Td-MoTe₂–ML phosphorene interface | ML-r2SCAN+rVV10 | unrelaxed work of separation: 0.30 J/m²
TaHf₂ScO₈ (space group Immm, No. 71) | ML-PBE0 | static dielectric constant: 33.0
CsCl-type TmTl (100) grown on perovskite YScO₃ (001) | ML-r2SCAN+rVV10 (remark: this method failed a lab check) | work of separation: 2.48 J/m²
TaN-terminated TaN (101̄1) (tungsten carbide type) covered by Mg (0001) | ML-r2SCAN+rVV10 (remark: this method failed a lab check) | work of separation: 2.07 J/m²